Estimated by a model fitted to DFT

{"compound": "4H-SiC", "space_group": "P63mc", "system": "As on Si's site next to H on Si's site", "method": "ML-estimated HSE06", "binding energy (positive if they attract) (Fermi level at the valence band's top) [eV]": 0.46}